orthorhombic Sc3RuIr (Cmcm, #63) by ML-r2SCAN => plasmonic FOM (−Re ε/Im ε) at 633 nm 0.12
NiPdRuAu (Pmmm) by ML-r2SCAN => Poisson ratio (ν) 0.331
tetragonal Hf5Tl3In4Au3O25 (P4212, #90) by ML-r2SCAN => elastic constant C44 60.0 GPa
orthorhombic Th3TaO8 (Immm, #71) by ML-r2SCAN => net spin moment 0.001 Bohr magnetons per atom
orthorhombic CaMgSn3 (Cmcm, #63) by ML-r2SCAN => lowest plasmon energy 12.5 eV
monoclinic ZrNpSe3 (C2/m, #12) by ML-r2SCAN => Poisson ratio (ν) 0.269
monoclinic CaSr2 (C2/c, #15), sulfur atom occupying a strontium lattice site (SSr) by ML-HSE06 (remark: further charges may be stable) => donor ionization energy (+1/0) 1.16 eV
tetragonal CuZn2MnSe4 (I-42m, #121) by ML-r2SCAN => effective e33 along the optimum direction 0.11 C/m²